Approximate values: calculated results with some random noise added.

Result for a nearest-neighbor Sr_Zr–La_Zr pair in monoclinic ZrO2 (remark: the host may rearrange around La_Zr–Sr_Zr(-1)), approximate HSE06 hybrid DFT level, transition level ε(3−/−) measured down from the CBM: 3.8 eV.
The approximate HSE06 hybrid DFT transition level ε(3−/−) measured down from the CBM for a nearest-neighbor H_i–V_Ca pair in α-CaF2 (remark: v_Ca–H_i(-3) may not be converged) is about 1.78 eV.
We consider C on Ge's site next to interstitial H in diamond-cubic Ge (Fd-3m) (remark: at or just beyond a band edge in HSE06), for which the approximate HSE06 hybrid DFT transition level ε(0/+) measured down from the CBM is about 1.00 eV.
Estimated transition level ε(0/+) measured down from the CBM for a nearest-neighbor F_O–C_O pair in quartz (SiO2) (P3_221) (remark: C_O–F_O(+1) has rearranged away from the named sites; C_O–F_O(0) has rearranged away from the named sites) (approximate HSE06 hybrid DFT): 6.39 eV.
Going by approximate HSE06 hybrid DFT, the transition level ε(+/2+) measured down from the CBM for N on O's site next to Y on Ge's site in alpha-quartz GeO2 (P3121) (remark: N_O–Y_Ge can rearrange into a lower defect; the host may rearrange around N_O–Y_Ge(+1); the host may rearrange around N_O–Y_Ge(+2)) should be about 3.34 eV.
The approximate HSE06 hybrid DFT value of the transition level ε(0/+) measured down from the CBM for a nearest-neighbor F_i–Al_Zn pair in InGaZnO4 (P2/m, compositionally ordered alloy) (remark: the host may rearrange around Al_Zn–F_i(+1)) is about 3.0 eV.
Approximate HSE06 hybrid DFT puts the transition level ε(2−/0) measured down from the CBM for Si on B's site next to Si on B's site in h-BN (P63/mmc) (remark: Si_B–Si_B(-2) has rearranged away from the named sites) at 1.3 eV.
The approximate HSE06 hybrid DFT result for the transition level ε(0/2+) measured down from the CBM of a nearest-neighbor W_Hf–C_O pair in monoclinic HfO2 (P2_1/c) (remark: C_O–W_Hf can rearrange into a lower defect) is about 3.38 eV.
Our approximate HSE06 hybrid DFT estimate of the transition level ε(−/0) measured down from the CBM for a nearest-neighbor V_Ga–Mg_Ga pair in GaN (remark: the host may rearrange around Mg_Ga–v_Ga(0); Mg_Ga–v_Ga can rearrange into a lower defect) is 1.82 eV.
